Crystal  Space group  Case  Theory  Remark  Result
LaY7O12  C2/c  Eu on La's site  ML-r2SCAN with HSE06 band edges  further charges may be stable  (0/-) level relative to the valence band maximum 3.95 eV
β-AlGaO3/β-Ga2O3 on β-Al0.25Ga1.75O3(001)  -  -  an ML model of a dielectric-dependent hybrid + SOC  this method failed a lab check  valence band offset (β-AlGaO3 relative to β-Ga2O3) -0.10 eV
RbLiZn3Al2Te7  P2221  -  ML-HSE06+D3  -  estimated band gap 2.26 eV
cubic CsPbBr3(110)/CaO(100) heterointerface  -  -  ML-r2SCAN+rVV10 with HSE06 band edges  -  valence band offset (CsPbBr3 relative to CaO) 0.89 eV
CuBr(110)/Cs2O(0001) heterointerface  -  -  ML-r2SCAN+rVV10 with HSE06 band edges  -  valence band offset (CuBr relative to Cs2O) -1.40 eV
Al4C7Ti6  P-6m2, hexagonal  (11-22) facet  ML-r²SCAN  -  work function φ 3.87 eV
Cd0.9375Mg0.0625S/Hg0.0625Zn0.875Cd0.0625Se0.4375Te0.5625 on InP(001)  -  -  ML-HSE06 + SOC  this method failed a lab check  valence band offset (Cd0.9375Mg0.0625S relative to Hg0.0625Zn0.875Cd0.0625Se0.4375Te0.5625) -1.26 eV
AlN(000-1)/Mo3Ga interface  -  -  ML-r²SCAN  -  interface energy 2.67 J/m2
In4Sb2O9  Pbam  -  ML-r²SCAN  -  effective mass of electrons 0.58 m_0
amorphous Al0.9Dy0.1N1 on Si  -  -  ML-r2SCAN with hybrid band edges  a learned potential made the glass; this method failed a lab check; 4f levels left out  conduction-edge offset (Al0.9Dy0.1N1 relative to Si) 0.88 eV
Be2Pt3  I4/mmm, tetragonal  (001) facet  ML-r²SCAN  -  work function φ 5.14 eV
As2CoO7Sr  P21/c, monoclinic  -  ML-r2SCAN+U  -  estimated band gap 3.26 eV
β-(InxGa1−x)2O3 (x = 0.125)/β-Al0.75In0.5Ga0.75O3 heterostructure (substrate: β-Al1.5Ga0.5O3(001))  -  -  an ML model of a dielectric-dependent hybrid + SOC  this method failed a lab check  valence band offset (β-In0.25Ga1.75O3 relative to β-Al0.75In0.5Ga0.75O3) -0.14 eV
Ba5Bi3F  I4/mcm, tetragonal  -  ML-r2SCAN+rVV10  -  effective mass of electrons 0.39 m_0
Ag2NiTe6V2  P63/mmc, hexagonal  -  ML-r2SCAN+rVV10  -  bulk modulus B_0 54 GPa
LiO14V8  Pm, monoclinic  -  ML-r²SCAN  -  bulk modulus B_0 180 GPa
MgAl2Se4(0001)/GaAs(111)B heterointerface, coincidence cell 2  -  -  ML-r2SCAN+rVV10 with HSE06 band edges  -  valence band offset (MgAl2Se4 relative to GaAs) -1.55 eV
CaF2(111) covered by TiC(100)  -  -  ML-r2SCAN+rVV10 with HSE06 band edges  this method failed a lab check  n-type Schottky barrier 3.48 eV
BaZnO2(10-10)/SrGd2O4(001) heterointerface  -  -  ML-r2SCAN+rVV10 with HSE06 band edges  4f levels left out  valence band offset (BaZnO2 relative to SrGd2O4) 0.16 eV
Co3RuAl4  P4/mmm  -  ML-r²SCAN  -  intraband plasma frequency 4.09 eV
amorphous Zr64Al33Ir3 (at.%)  -  -  ML-r²SCAN  a learned potential made the glass; the modulus is about 15% above a fully relaxed glass's  Young's modulus (Y) 99 GPa
Ge2Lu4O12Zr  Pmmn, orthorhombic  -  ML-HSE06  -  estimated band gap 5.19 eV
As2Se2O  R-3m  (10-14) surface, from the bulk band edges  ML-r2SCAN+rVV10  -  ionisation energy 5.00 eV
Nb3O9Sm  C2/m, monoclinic  (31-1) facet  ML-r2SCAN+rVV10  4f levels left out  ionisation energy 6.63 eV
CdTe(111)B deposited on In2Si2O7(110)  -  -  ML-r2SCAN+rVV10  this method failed a lab check  work of separation 0.59 J/m2
CdHgS2  R-3m, rhombohedral  -  ML-r2SCAN+rVV10  -  estimated band gap 1.07 eV
amorphous (GeO2)0.45(SnO2)0.4(WO3)0.15  -  -  ML-r2SCAN with HSE06's shift  a learned potential made the glass; this method failed a lab check  estimated optical band gap (Tauc) 3.75 eV
AcCu3  P-3  (11-20) surface  ML-r2SCAN+rVV10  -  work function φ 3.23 eV
RbHfF5  Cmce  Ru on Hf's site  ML-DD-RSH-CAM  further charges may be stable  (0/-) level relative to the valence band maximum 6.50 eV
BaKNb2O6  P4/mmm, tetragonal  (101) facet  ML-PBEsol  -  work function φ 2.60 eV
Ca2F2O9Ti4  P21, monoclinic  Al-for-Ti substitution (Al_Ti)  ML-DD-RSH-CAM  further charges may be stable  (0/-) level relative to the valence band maximum 2.18 eV
As2Ca4Te  Fd-3m, cubic  -  ML-HSEsol  without LO-TO splitting  top zone-centre optical mode 248 cm-1